# ML estimates for real and hypothetical materials

When amorphous B59Na41 oxide is calculated with ML-r2SCAN+rVV10 (remark: a learned potential made the glass), the ΔEf is -2.44 eV/atom.

We ran ML-r2SCAN+rVV10 on a-La–Te–Se–S (19 at.% La, 17 at.% Te, 44 at.% Se and 20 at.% S) (remark: a learned potential made the glass) and found that its ΔEf is -0.68 eV/atom.